Values estimated by a neural network for materials that may not exist:

We ran ML-r²SCAN with HSE06 band edges on interstitial I in Na2GaIO6 [R32, no. 155] (remark: further charges may be stable) and found that its charge-state transition level (0/+1) referenced to the VBM is 2.91 eV.
When amorphous 20.5B2O3–41BaO–38.6SiO2 (mol%) is calculated with ML-r²SCAN+rVV10 (remark: a learned potential made the glass), the dens. is 3.71 g/cm³.